These notes report only estimates from a machine-learned model of what the named methods would give, not calculations or measurements. Some random noise has been added.

What does ML-predicted HSE give for the binding energy (positive if they attract) (between neutral defects) of a Br–O defect pair (Br(N)–O(N)) in β-Si3N4 (No. 176)? 1.5 eV.
In ML-predicted r2SCAN+rVV10, the impurity-modified work of separation associated with gold(001)/osmium dioxide (110) with 0.56 ML of P between film and substrate (remark: this method has passed no lab check, and failed one on pairs that react) is 1.75 J/m^2.
For a system consisting of the complex formed by a Br substitutional on O and a Te substitutional on O in A-lanthanum sesquioxide, the ML-predicted HSE binding energy (positive if they attract) (between neutral defects) is -0.57 eV.
The ML-predicted HSE result for the binding energy of the complex (positive = bound) for neutral defects of the Y–Be complex (YCa–BeCa) in calcium fluoride (Fm-3m) is about 1.5 eV.
For the copper-cobalt pair (Cuᵢ–Coᵢ) in Si, the ML-predicted HSE binding energy of the complex (positive = bound) for neutral pair from neutral constituents is 0.49 eV.
The binding energy Eb (energy cost of separating the pair) for neutral pair from neutral constituents for a nearest-neighbor Cl(Si)–Br(Si) pair in Si-I, according to ML-predicted HSE, is 2.7 eV.
The predicted binding energy (positive = bound) for neutral defects for La replacing Ge adjacent to an interstitial Fe atom (La(Ge)–Fe(i)) in zincblende SiGe (chemically ordered alloy), using ML-predicted HSE, is 2.0 eV.
This section concerns a complex of one vacancy and one Si on adjoining lattice sites in diamond-cubic Ge (Fd-3m) after capturing a single Pd interstitial (remark: all defects neutral), whose stepwise interstitial binding energy in ML-predicted HSE is about 3.6 eV.
If ML-predicted HSE is used for Sb on La's site next to interstitial O in hexagonal La2O3 (P-3m1), the resulting binding energy Eb (energy cost of separating the pair) for neutral pair from neutral constituents is 3.5 eV.
Checked the ML-predicted HSE capture energy (drop in energy on adding one neutral interstitial to the neutral cluster) for the Ag interstitial added to the dopant-decorated vacancy Te3V in Ge and got 1.6 eV.
Estimated separation energy per unit area (after relaxation, impurity kept on the side that minimizes the energy) for Zr-terminated calcium zirconate (010) covered first with 6.2 atoms/nm² of B and then with niobium(110) (remark: this method failed a lab check: a work of adhesion's change between two substrates) (ML-predicted r2SCAN+rVV10): about 2.0 J/m^2.
System: cobalt(0001) bonded to TaN-terminated ditantalum nitride (-12-11) with O at a coverage of 1/4 ML in between (remark: not checked against measurements); functional: ML-predicted r²SCAN; film-substrate work of separation (including relaxation, with the impurity remaining on the surface where it is more stable): 2.5 J/m^2.
Modelling an overlayer of antimony(0001) on strontium fluoride (111) with 10.8 atoms/nm² of Cl at the buried interface (remark: not checked against measurements) with ML-predicted r²SCAN, one finds that the interfacial work of separation (both surfaces relaxed, impurity retained by the one that binds it more strongly) is about 0.30 J/m^2.
For Sr on Ga's site next to interstitial Nb in β-Ga2O3 (C2/m), the ML-predicted HSE binding energy Eb (neutral pair from neutral constituents, positive means attraction) is 4.1 eV.
